1. monoclinic TiZnMn₄O₈ (Cm): ML-r2SCAN+U E(next same-spin CB) − E(lowest CB) 0.32 eV
2. triclinic NaLu₂Cr₂CoO₉ (P1̄): ML-r2SCAN+U E(next same-spin CB) − E(lowest CB) 0.12 eV
3. triclinic K₄IrO₅ (P1̄): ML-DFT-r2SCAN E(next same-spin CB) − E(lowest CB) 0.02 eV
4. triclinic Rb₄CoO₄ (P1̄): ML-r2SCAN+U E(next same-spin CB) − E(lowest CB) 0.01 eV
5. monoclinic Ba₂Cu(BiO₃)₂ (C2/m): ML-DFT-r2SCAN E(next same-spin CB) − E(lowest CB) 1.14 eV
6. NiSb2S4 (Pnma): ML-DFT-r2SCAN E(next same-spin CB) − E(lowest CB) 0.01 eV
7. CaCr6SiO12 (I41/acd): ML-r2SCAN+U E(next same-spin CB) − E(lowest CB) 0.00 eV
8. MoCrNpS4 (Imma): ML-DFT-r2SCAN E(next same-spin CB) − E(lowest CB) 0.01 eV
9. tetragonal Cs₆Cr₇H₄S₂₂ (I4̄): ML-r2SCAN+rVV10 E(next same-spin CB) − E(lowest CB) 0.01 eV
10. monoclinic Ba₂Cu(TlO₃)₂ (C2/m): ML-DFT-r2SCAN E(next same-spin CB) − E(lowest CB) 0.69 eV
11. triclinic CuAs₂O₅ (P1̄): ML-r2SCAN+U E(next same-spin CB) − E(lowest CB) 0.42 eV
12. tetragonal Fr₃MoF₈ (I4̄2m): ML-r2SCAN+U E(next same-spin CB) − E(lowest CB) 0.41 eV
13. triclinic Sr₂TlCrCuCl₁₂ (P1): ML-r2SCAN+U+rVV10 E(next same-spin CB) − E(lowest CB) 0.96 eV
14. tetragonal RhMn₂O₄ (P4₂/mnm): ML-r2SCAN+U E(next same-spin CB) − E(lowest CB) 0.02 eV
15. BeAl2Fe2NiO8 (P-1): ML-r2SCAN+U E(next same-spin CB) − E(lowest CB) 0.02 eV
16. B5H9Cl4FeN2 (P21): ML-r2SCAN+rVV10 E(next same-spin CB) − E(lowest CB) 0.01 eV
17. cubic Ru₂Ge₃ (P4̄3m): ML-DFT-r2SCAN E(next same-spin CB) − E(lowest CB) 0.00 eV
18. rhombohedral CaRuF₆ (R3̄m): ML-DFT-r2SCAN E(next same-spin CB) − E(lowest CB) 0.00 eV
19. monoclinic MgNbAl₂Ni₂F₁₈ (C2/c): ML-DFT-r2SCAN E(next same-spin CB) − E(lowest CB) 0.03 eV
20. tetragonal Fr₃In₃Mo₂F₁₆ (I4̄2m): ML-r2SCAN+U E(next same-spin CB) − E(lowest CB) 0.77 eV
21. trigonal YFeN₂ (P3₁21): ML-DFT-r2SCAN E(next same-spin CB) − E(lowest CB) 0.01 eV
22. triclinic NiTi₃V₆Te₂O₂₄ (P1): ML-r2SCAN+U E(next same-spin CB) − E(lowest CB) 0.10 eV
23. Co3V9O16 (P-4m2): ML-r2SCAN+U E(next same-spin CB) − E(lowest CB) 0.02 eV
24. monoclinic Zn₂Ga₈CoNiO₁₆ (P2₁): ML-r2SCAN+U E(next same-spin CB) − E(lowest CB) 0.98 eV
25. triclinic MnTiV₄O₁₄ (P1̄): ML-r2SCAN+U E(next same-spin CB) − E(lowest CB) 0.07 eV
26. monoclinic Ag₂NpF₆ (C2/m): ML-DFT-r2SCAN E(next same-spin CB) − E(lowest CB) 0.06 eV
27. monoclinic NpHg₉Se₃IBrF₁₃ (C2): ML-r2SCAN+rVV10 E(next same-spin CB) − E(lowest CB) 0.39 eV
28. rhombohedral Zr₈OsW₁₅O₆₄ (R3): ML-DFT-r2SCAN E(next same-spin CB) − E(lowest CB) 0.13 eV
29. orthorhombic OsOBr₂ (Immm): ML-r2SCAN+rVV10 E(next same-spin CB) − E(lowest CB) 0.01 eV
30. triclinic NiVSi₂O₇ (P1): ML-r2SCAN+U E(next same-spin CB) − E(lowest CB) 0.08 eV
31. trigonal AcPdRuO₆ (P3̄1c): ML-DFT-r2SCAN E(next same-spin CB) − E(lowest CB) 0.02 eV
32. orthorhombic BaPuO₃: ML-DFT-r2SCAN E(next same-spin CB) − E(lowest CB) 0.01 eV